The following values are all machine-learning estimates of the named functional's results, rather than calculations or measurements. Some random noise has been added.

The short answer is that the ML-predicted r2SCAN solute segregation energy (energy with the dopant at its preferred interface site less that with it in the semiconductor) for interstitial platinum at the boundary between Si(111) and a film of ScPd3 (remark: an idealized interface) is about -3.0 eV.
Q: What is the ML-predicted r2SCAN interfacial dopant segregation energy for an interstitial boron atom sitting between the a-Hf2La2O7 film and the Si(001) surface (remark: an idealized interface; a learned potential made the glass)? A: -2.6 eV.
Question: For an interstitial aluminum atom in the interfacial region of Lu3Si5 (AlB2 type with ordered vacancies)/Ge(110) (remark: an idealized interface), what is the segregation energy (final minus initial energy as the dopant leaves the semiconductor interior for the best interface site) in ML-predicted r2SCAN? Answer: -2.5 eV.
Note that the ML-predicted r2SCAN segregation energy (dopant energy at the best interface site minus that inside the semiconductor) for nitrogen at a site normally held by Si at the SiGe(001) face beneath a layer of a-Al0.9Mg0.1O1.45 (remark: an idealized interface; a learned potential made the glass) is -2.00 eV.
As for a single platinum interstitial at the junction of Ti (hcp) and Si(110) (remark: an idealized interface), the interfacial segregation energy with ML-predicted r2SCAN comes out at -3.15 eV.
This section concerns the Cu_i defect in the interfacial region of Cu/Si(111) (remark: an idealized interface), whose segregation energy per atom (most stable interface position minus a position inside the semiconductor) in ML-predicted r2SCAN is -0.6 eV.
Here the interfacial segregation energy for the PdSi/Ge(111) heterointerface hosting one chromium atom in an interstitial position (remark: an idealized interface) is given by ML-predicted r2SCAN as about -2.04 eV.
Note on a substitutional phosphorus atom located at the Si(110)/Pb boundary (remark: an idealized interface): dopant segregation energy with ML-predicted r2SCAN is -1.38 eV.
Our ML-predicted r2SCAN estimate of the bulk-to-interface transfer energy (dopant energy at the best interface site minus that in the semiconductor) for an interface between HfIr3 and Si(001) containing an extra tantalum atom between lattice sites (remark: an idealized interface) is -3.2 eV.
The short answer is that the ML-predicted r2SCAN segregation energy per atom (most stable interface position minus a position inside the semiconductor) for interstitial palladium placed at the NiSi-on-Ge(001) interface (remark: an idealized interface) is -2.2 eV.
Method: ML-predicted r2SCAN; property: segregation energy (minimum dopant energy over interface sites minus its energy within the semiconductor); structure: phosphorus on the Ge sublattice at the buried interface of Ni2Si (Co2Si type)-covered Ge(110) (remark: an idealized interface); value: -1.8 eV.
The predicted segregation energy (negative when the best interface site is more stable than a site inside the semiconductor) for the titanium interstitial at the interface of Ge(001) with an overlayer of V (bcc) (remark: an idealized interface), using ML-predicted r2SCAN, is -2.9 eV.
ML-predicted r2SCAN puts the interface segregation energy (lowest-energy interface site minus semiconductor bulk site) for magnesium substituting for Ge at the Ge(110) face beneath a layer of Zr3Si2 (remark: an idealized interface) at -1.80 eV.
In the ML-predicted r2SCAN description of interstitial oxygen at the boundary between Ge(001) and a film of a-HfO2 (remark: an idealized interface; a learned potential made the glass), the solute segregation energy (energy with the dopant at its preferred interface site less that with it in the semiconductor) is about -1.1 eV.
Q: What is the ML-predicted r2SCAN interface segregation energy (lowest-energy interface site minus semiconductor bulk site) for phosphorus at a site normally held by Ge placed at the a-Lu0.8Nb0.2O1.7-on-Ge(001) interface (remark: an idealized interface; a learned potential made the glass)? A: -1.3 eV.
System: beryllium substituting for Si at the ScGa2 (relaxed from COD 1523235)/SiGe(001) interface (remark: an idealized interface); functional: ML-predicted r2SCAN; segregation energy: -1.2 eV.
